Machine-learning estimates, not calculations

cubic Sc3InN(110) on top of rhombohedral BiAlO3(11-20); ML-r2SCAN+rVV10 (remark: this method failed a lab check: work of separation); work of separation: 3.01 J/m²